Approximate values: calculated results with some random noise added.

For Sn_Al, Sn_Ga or Sn_In at the In0.5Al0.5As/In0.5Ga0.5As(001) interface (1.44×10¹⁴ per cm²), approximate hybrid DFT (HSE06) gives the partition energy (inside In0.5Al0.5As less inside In0.5Ga0.5As) as 0.2 eV.
Density functional theory with approximate DFT (r2SCAN) puts the transition level above valence band (-1/-2) for a gallium–zinc defect pair (Ga_Sn–Zn_Sn) in cassiterite (tin(IV) oxide) (remark: the host may rearrange around Ga_Sn–Zn_Sn(-1)) at about 0.79 eV.
Within approximate hybrid DFT (HSE06), the transition level above valence band (+1/-1) for a silicon–tantalum defect pair (Si_Zr–Ta_Zr) in monoclinic zirconium(IV) oxide comes to 4.60 eV.
When largely disordered LaW on top of amorphous Al2O3, with 2 interfacial O atoms per nm² (remark: a learned potential made the glass) is treated with approximate DFT (r2SCAN), the unrelaxed work of separation is 3.43 J/m².
Approximate r2SCAN+rVV10 predicts the work of separation for InI(010) with a WSe2(0001) overlayer to be about 0.94 J/m².
Using approximate hybrid DFT (HSE06), we find that the binding energy (positive if they attract) (between neutral defects) for a tin–vacancy defect pair (Sn_In–V_O) in indium gallium zinc oxide (P2/m, #10, an ordered alloy) is about 0.16 eV.
This section concerns a germanium–nitrogen defect pair (Ge_In–N_O) in cubic diindium trioxide, whose binding energy (positive if they attract) (between neutral defects) in approximate hybrid DFT (HSE06) is 1.22 eV.
With exchange and correlation described by approximate HSE06+SOC, the hole barrier from the first layer into the second for the interface of GaAs with InAlAs (25% In), coherently strained to (001)-oriented GaAs is 0.5 eV.
Using approximate DFT (r2SCAN), we find that the migration barrier (within the (0 0 1) plane) for gold interstitial migration in tetragonal tin(II) oxide (P4/nmm, #129, charge state +1) is about 0.57 eV.
Approximate DFT (r2SCAN) predicts the binding energy (positive if they attract) (Ag_Zn(0) + v_Zn(0) → Ag_Zn–v_Zn(0)) for a silver–vacancy defect pair (Ag_Zn–V_Zn) in cubic zinc monosulfide (remark: the host may rearrange around Ag_Zn–v_Zn(0); Ag_Zn–v_Zn can rearrange into a lower defect) to be 0.56 eV.
We consider ruthenium interstitial migration in rutile titanium(IV) oxide (P4_2/mnm, #136, charge state +4, unpaired electrons: 2) (remark: r2SCAN's barrier changed by -0.53 eV from the smaller supercell to the larger, so it may not be converged in the cell's size), for which the approximate hybrid DFT (HSE06) migration barrier (within the (0 0 1) plane) is 2.2 eV.
For the ZrSi2/CdS(000-1) contact (remark: this method failed a lab check: a barrier's change between two contacts on one III–V crystal; this method failed a lab check: a barrier's change between two nitrides or other such compounds on Si or Ge), the approximate r2SCAN with HSE06 band edges electron barrier is about 0.0 eV.
Evaluating the segregation energy from the bulk for Sn for Si in plane 3 (site 4, with 4 Si as neighbours) at a contact of amorphous Ti0.50Si0.50 on Si, sample 14 with approximate HSE06+SOC gives about -0.01 eV.
Estimated vacancy formation energy for Au migration by the vacancy mechanism in Cu (Fm-3m, fcc, on Cu's site, paired with a vacancy of Cu) (approximate DFT (r2SCAN)): about 1.1 eV.
The predicted binding energy (positive if they attract) (between neutral defects) for a lanthanum–hydrogen defect pair (La_Hf–H_i) in hafnium zirconate (Pc, #7, an ordered alloy), using approximate hybrid DFT (HSE06), is 5.2 eV.
Modelling Sb in Ni at 600 K with approximate DFT (r2SCAN), one finds that the free energy of segregation to grain boundaries is -0.58 eV.
The segregation energy (from the interior of GaAs) for Cu as an interstitial at the interface of In0.5Ga0.5P on GaAs(001) (1.56×10¹⁴ per cm²), according to approximate hybrid DFT (HSE06), is about -0.1 eV.
For the conduction offset (film less substrate) for MgAl2O4(110)/CsPbCl3(110), the approximate r2SCAN+rVV10 with HSE06 band edges value is about 2.90 eV.
